Machine-learning estimates, not calculations

* Pmmn RuB2(110) on P-3m1 Ni2In3(10-10): ML-r2SCAN+rVV10 work of separation 2.8 J/m²
* Be(0001) bonded to MoN(0001): ML-r2SCAN+rVV10 (remark: this method has passed no lab check, and failed one on pairs that react) work of separation 3.7 J/m²
* Cu3Au(111) bonded to C54-type TiSi2(111): ML-r2SCAN+rVV10 (remark: this method has passed no lab check, and failed one on pairs that react) work of separation 2.6 J/m²
* orthorhombic Ta5B6(010)/cubic ZnSe2(100): ML-r2SCAN+rVV10 (remark: this method failed a lab check: work of separation) work of separation 2.2 J/m²
* cubic MgAu(111)/trigonal La2O3(01-11): ML-r2SCAN+rVV10 (remark: this method failed a lab check: work of separation) work of separation 1.1 J/m²
* tetragonal Cr5B3(001)/bcc Mo(111): ML-r2SCAN+rVV10 work of separation 5.4 J/m²
* orthorhombic PdSi(101)/orthorhombic NbB(001): ML-r2SCAN+rVV10 work of separation 3.9 J/m²
* orthorhombic TcP3(100)/cubic YN(100): ML-r2SCAN+rVV10 work of separation 1 J/m²
* tetragonal Sr2ZnN2(110)/orthorhombic MgGeN2(120): ML-r2SCAN+rVV10 work of separation 1.3 J/m²
* Cu(001) on ZrO2(110) (polar orthorhombic hafnia structure): ML-r2SCAN+rVV10 (remark: this method failed a lab check: a work of adhesion's change between two substrates) work of separation 1.5 J/m²
* cubic LaPt2(110)/cubic LaH2(110): ML-r2SCAN+rVV10 work of separation 2.2 J/m²
* tetragonal Sn(100)/cubic YN(100): ML-r2SCAN+rVV10 (remark: this method failed a lab check: work of separation) work of separation 0.9 J/m²
* tetragonal TiAl(001)/cubic ScAuSn(100): ML-r2SCAN+rVV10 (remark: this method failed a lab check: work of separation) work of separation 3.2 J/m²
* AlB2-type YbSi2(11-20)/orthorhombic AlO2H(100): ML-r2SCAN+rVV10 (remark: this method failed a lab check: work of separation) work of separation 0.7 J/m²
* cubic LuMg(110)/rhombohedral CsICl2(10-11): ML-r2SCAN+rVV10 (remark: this method failed a lab check: work of separation) work of separation 2.5 J/m²
* hexagonal TaS2(0001)/L12 CuAu3(100): ML-r2SCAN+rVV10 work of separation 1.5 J/m²
* C15 YRh2(111)/cubic MgAg(111): ML-r2SCAN+rVV10 work of separation 2.9 J/m²
* rock-salt LiI(111)/orthorhombic BaZnF4(110): ML-r2SCAN+rVV10 work of separation 0.8 J/m²
* cubic TaN(100)/rhombohedral Zr3O(11-23): ML-r2SCAN+rVV10 work of separation 3.3 J/m²
* tetragonal Sn(101)/B2 TiRe(110): ML-r2SCAN+rVV10 work of separation 3.2 J/m²
* Pmc21 AlGaN2(100) [wurtzite (11-20)] on R-3c LaAlO3(10-14): ML-r2SCAN+rVV10 work of separation 2.2 J/m²
* cubic NdSe(100)/hexagonal NbAu2(10-11): ML-r2SCAN+rVV10 work of separation 2 J/m²
* rutile RuO2(110)/tetragonal Ni2B(211): ML-r2SCAN+rVV10 work of separation 2.4 J/m²
* Rh(001) bonded to V-terminated V3Si(111): ML-r2SCAN+rVV10 (remark: this method has passed no lab check, and failed one on pairs that react) work of separation 5.7 J/m²